Calculated results with some random noise added

monoclinic HfO2 (P21/c), Sr substituting for Hf neighboring Ta substituting for Hf (Sr_Hf–Ta_Hf)
functional: approximate HSE06
trap level E_t − E_v (2-/-): 5.12 eV

hexagonal La2O3 (P-3m1), O-site vacancy neighboring H at an interstitial site (V_O–H_i)
functional: approximate HSE06
remark: the atom fills the vacancy
trap level E_t − E_v (+/3+): 2.26 eV

alpha-Al2O3 (R-3c), C on O's site next to Cl on O's site
functional: approximate HSE06
remark: the host may rearrange around C_O–Cl_O(+3)
trap level E_t − E_v (+/3+): 2.72 eV

diamond cubic Si, Se at a substitutional site neighboring Sn at a substitutional site (Se_Si–Sn_Si)
functional: approximate HSE06
trap level E_t − E_v (0/+): 0.87 eV

zinc-blende GaAs (F-43m), Mg substituting for Ga neighboring Si substituting for As (Mg_Ga–Si_As)
functional: approximate HSE06
trap level E_t − E_v (2-/-): 1.12 eV

wurtzite GaN (P63mc), F substituting for N neighboring a Ga-site vacancy (F_N–V_Ga)
functional: approximate HSE06
trap level E_t − E_v (-/0): 1.59 eV

hexagonal BN, Mg substituting for B neighboring a B-site vacancy (Mg_B–V_B)
functional: approximate HSE06
remark: Mg_B–v_B(+1) can rearrange into a lower defect; Mg_B–v_B(0) can rearrange into a lower defect; Mg_B–v_B(0) has rearranged away from the named sites; Mg_B–v_B can rearrange into a lower defect
trap level E_t − E_v (0/+): 1 eV

cubic Sc2O3, N substituting for O neighboring Si substituting for Sc (N_O–Si_Sc)
functional: approximate HSE06
trap level E_t − E_v (2+/3+): 1.83 eV

cubic In2O3, Hf substituting for In neighboring Mg substituting for In (Hf_In–Mg_In)
functional: approximate HSE06
trap level E_t − E_v (0/+): 0.84 eV

cubic diamond (C), Al at a substitutional site neighboring O at a substitutional site (Al_C–O_C)
functional: approximate HSE06
trap level E_t − E_v (2-/-): 5.16 eV

hafnon (HfSiO4), P substituting for Si neighboring a Hf-site vacancy (P_Si–V_Hf)
functional: approximate HSE06
remark: the host may rearrange around P_Si–v_Hf(+1); P_Si–v_Hf can rearrange into a lower defect
trap level E_t − E_v (-/+): 1.25 eV

w-AlN, Si substituting for Al neighboring a N-site vacancy (Si_Al–V_N)
functional: approximate HSE06
trap level E_t − E_v (3-/-): 5 eV

α-quartz SiO2 (P3221), P on Si's site
functional: approximate HSE06
trap level E_t − E_v (-/+): 6.46 eV

HfZrO4 (Pc), F on O's site next to Si on Hf's site, an ordered alloy
functional: approximate HSE06
remark: some electrons of F_O–Si_Hf(-2) may be the host's own; some electrons of F_O–Si_Hf(-3) may be the host's own
trap level E_t − E_v (3-/2-): 5.24 eV

monoclinic Ga2O3, Hf substituting for Ga neighboring Ti substituting for Ga (Hf_Ga–Ti_Ga)
functional: approximate HSE06
trap level E_t − E_v (+/2+): 3.13 eV

4H-SiC, P substituting for C neighboring O at an interstitial site (P_C–O_i)
functional: approximate HSE06
remark: P_C–O_i(+1) is lower with its parts further apart
trap level E_t − E_v (-/+): 1.98 eV